Calculated results with some random noise added

| Compound | Space group | System | Theory | Binding energy (Fermi level at mid-gap) [eV] |
|---|---|---|---|---|
| o-HfO2 | Pca21 | silicon in place of one hafnium atom paired with yttrium on the hafnium site | approximate HSE06 | 0.73 |